Q: What does ML-r2SCAN and r2SCAN+rVV10 give for BaLa2CoS5 in I4/mcm?
A: The εs is 19.7.

Q: What does ML-r2SCAN+U and HSE06 give for Sr2FeOsO6 in R-3m, No. 166?
A: The εs is 31.4.

Q: What does ML-DFT (r2SCAN) give for CsSrB2NO7 in Pmn21?
A: The εs is 6.19.

Task: estimate the ML-r2SCANh result for Ga2TeC9S8 in C2, No. 5.
Answer: εs 5.97

Task: estimate the ML-DFT (r2SCAN) result for Sr5Ga2RhBrO9 in P-1, No. 2.
Answer: εs 12.8

Task: estimate the ML-DFT (r2SCAN) result for Sr2Y2(Ga2O5)(GaO3)2 in P-1, No. 2.
Answer: εs 12.0

Q: What does ML-PBEsol+U give for Gd2NiO4 in Cmce, No. 64?
A: The εs is 27.9.

Task: estimate the ML-r2SCAN and r2SCAN+rVV10 result for LiCrAgS2O2 in P-42m, No. 111.
Answer: εs 8.0

Q: What does ML-r2SCAN and r2SCAN+rVV10 give for Ca2PI in R-3m?
A: The εs is 11.3.

Task: estimate the ML-r2SCAN and r2SCAN+rVV10 result for RbSbS2 in Cm.
Answer: εs 13.7

Task: estimate the ML-DFT (r2SCAN) result for Hf2TiO6 in Pbcn, No. 60.
Answer: εs 32.2

Q: What does ML-r2SCAN+rVV10 give for CaTePdS2 in Fmm2, No. 42?
A: The εs is 31.6.

Task: estimate the ML-hybrid DFT (HSE06) result for Ti4CoO8 in C2/m, No. 12.
Answer: εs 27.9

Task: estimate the ML-r2SCAN+rVV10 and HSE06 result for CrWO6 in C2/m.
Answer: εs 34.7

Q: What does ML-DFT (r2SCAN) give for Pa2HfO7 in R-3m, No. 166?
A: The εs is 30.6.

Task: estimate the ML-hybrid DFT (HSE06) result for Mg6ZrO8 in Fm-3m, No. 225.
Answer: εs 12.0

Task: estimate the ML-r2SCAN and PBEsol+U result for TiTaSbO6 in Pna21, No. 33.
Answer: εs 66

Task: estimate the ML-r2SCAN0 result for Li2PdF6 in P42/mnm, No. 136.
Answer: εs 5.66

Task: estimate the ML-DFT (r2SCAN) result for C24H36N2NiO8 in P1, No. 1.
Answer: εs 3.72

Q: What does ML-r2SCAN and r2SCAN+rVV10 give for Rb3UTe4 in P2/c, No. 13?
A: The εs is 11.4.

Task: estimate the ML-DFT (r2SCAN) result for Cu2MoO5 in C2/c, No. 15.
Answer: εs 12.4

Task: estimate the ML-HSEsol result for Li3Al4As5 in F-43m, No. 216.
Answer: εs 11.2

Q: What does ML-r2SCAN and r2SCAN+rVV10 give for Er(OH)Se in Pnma, No. 62?
A: The εs is 12.6.

Task: estimate the ML-r2SCAN and r2SCAN+rVV10 result for BaAgAuSnSe4 in C2, No. 5.
Answer: εs 13.1

Q: What does ML-hybrid DFT (HSE06) give for CaHfTa2O8 in P-31m, No. 162?
A: The εs is 13.1.

Task: estimate the ML-DFT (r2SCAN) result for BiSb7O19 in Pc, No. 7.
Answer: εs 16.0

Q: What does ML-r2SCAN and r2SCAN+rVV10 give for Mg3BeSe4 in P21/c?
A: The εs is 8.1.

Q: What does ML-r2SCAN and r2SCAN+rVV10 give for Cs2S3 in Cmc21?
A: The εs is 6.27.

Task: estimate the ML-r2SCAN+U and PBEsol+U result for BaCrP2O7 in P21/c.
Answer: εs 8.1

Q: What does ML-r2SCAN and r2SCAN+rVV10 give for HgMgTe2 in I-42d?
A: The εs is 12.5.

Task: estimate the ML-DFT (r2SCAN) result for Y3NbO7 in P-1, No. 2.
Answer: εs 37.9

Task: estimate the ML-r2SCANh result for As2Tc3O9 in P63/m.
Answer: εs 9.2